Estimates, from a fitted model

# ML-estimated energy gap [electron volts]; ML-estimated heat of formation [eV atom⁻¹]
Ba3Y0.24Ga0.76ScS6 | 2.70 -2.17
Bi1.95Cr0.05Te3 | 0.16 -0.17
Sr4InAgSe6 | 2.21 -1.64
Ca2Sc2TiO3F8 | 4.73 -3.93
P0.96As0.04 | 0.51 -0.02
Cu6PS2O3Cl | 2.30 -0.83
Na0.2Rb0.8BO2 | 5.73 -2.52
BaSnSi0.5Te1.5O6 | 3.49 -2.07
Lu0.65Ho0.35VO4 | 3.66 -3.15
K3YbHgGe3Se10 | 1.72 -0.90
GdLi3As2 | 1.02 -1.08
Ti4Zn3Rh2S6O32 | 2.44 -1.95
CdSnAs1.94P0.06 | 0.26 -0.15
TmNb2BiO8 | 3.44 -2.78
AgAuS4 | 1.26 -0.07
SrCrS2 | 1.38 -1.58
CuScSe4 | 0.91 -0.88
KLa0.94Ce0.06S2 [R-3m, #166] | 3.28 -2.16
CoZn(GeN2)2 | 2.51 -0.27
Ba2HgS3 | 2.43 -1.71
Zn2.99Cu6P4Cd0.01S12 | 2.45 -0.48
ZnMgS2 [Pmc21, #26] | 4.21 -1.36
K3HoTe3 | 2.19 -1.37
Ba2SSe2Zn | 2.83 -1.90
SrLi4(InO3)2 | 4.27 -2.21
Nd1.97Er0.03NCl3 [Pbcn, #60] | 3.57 -2.41
EuBiP2O8 | 2.93 -2.66
GaSbTe0.3 | 0.65 -0.26
Hg0.8Zn0.2Se | 0.40 -0.33
Ge0.8Cu2ZnSn0.2S4 | 1.98 -0.58
LiMn0.96Fe1.04O4 | 1.55 -1.96
ScSn9O20 | 4.08 -2.14